Cu2MgSe6 (Pnnm) / ML-r2SCAN+rVV10 / modulus of rigidity (G) 26.3 GPa
Sr2OsPt3B4 (P-4m2) / ML-DFT-r2SCAN / modulus of rigidity (G) 73 GPa
SnGeAs2 (P3m1) / ML-r2SCAN+rVV10 / modulus of rigidity (G) 21.1 GPa
monoclinic WFe3Li2O8 (C2, monoclinic) / ML-r2SCAN+U / modulus of rigidity (G) 60 GPa
triclinic Zr2ScLi6N5 (P-1, triclinic) / ML-DFT-r2SCAN / modulus of rigidity (G) 88 GPa
tetragonal GaNdP2S6O2 (I41md, tetragonal) / ML-DFT-r2SCAN / modulus of rigidity (G) 16.7 GPa
Mg4PO5 (C2/m) / ML-r2SCAN+U+rVV10 / modulus of rigidity (G) 85 GPa
tetragonal SnAu2U (I4/mmm, tetragonal) / ML-DFT-r2SCAN / modulus of rigidity (G) 22.5 GPa
tetragonal Pt3Ni2 (I4/mmm, tetragonal) / ML-DFT-r2SCAN / modulus of rigidity (G) 96 GPa
monoclinic PtRh2RuLa8 (P2/m, monoclinic) / ML-DFT-r2SCAN / modulus of rigidity (G) 15.0 GPa
orthorhombic Ir2SrSi2 (Cmmm, orthorhombic) / ML-r2SCAN+rVV10 / modulus of rigidity (G) 85 GPa
Cu3GaAlGe (P-6m2) / ML-DFT-PBEsol / modulus of rigidity (G) 46.6 GPa
tetragonal Ir2Hf2Ca (I4/mmm, tetragonal) / ML-DFT-r2SCAN / modulus of rigidity (G) 34.8 GPa
monoclinic Cs3PuO4(OH)2·3H2O (C2/c, monoclinic) / ML-DFT-r2SCAN / modulus of rigidity (G) 9.8 GPa
HfAuRb3 (I4mm) / ML-DFT-r2SCAN / modulus of rigidity (G) 5.0 GPa
Dy2FeN4 (Ibam) / ML-DFT-r2SCAN / modulus of rigidity (G) 76 GPa
monoclinic CoV3ZnO6 (C2, monoclinic) / ML-r2SCAN+U / modulus of rigidity (G) 67 GPa
orthorhombic Sm2HAsO2 (Imm2, orthorhombic) / ML-r2SCAN+D4 / modulus of rigidity (G) 40.1 GPa
orthorhombic W6Al2Th4Na3N12 (Cmc21, orthorhombic) / ML-DFT-r2SCAN / modulus of rigidity (G) 102 GPa
tetragonal InY4Ca2N5 (P4/nmm, tetragonal) / ML-DFT-r2SCAN / modulus of rigidity (G) 66 GPa
monoclinic CaHgO2 (C2/c, monoclinic) / ML-DFT-r2SCAN / modulus of rigidity (G) 27.7 GPa
trigonal Bi2Li4Te (P3m1, trigonal) / ML-DFT-r2SCAN / modulus of rigidity (G) 13.1 GPa
monoclinic Sc6Ge (C2/m, monoclinic) / ML-DFT-r2SCAN / modulus of rigidity (G) 38.4 GPa
orthorhombic IrOs6Re (Pmm2, orthorhombic) / ML-DFT-r2SCAN / modulus of rigidity (G) 249 GPa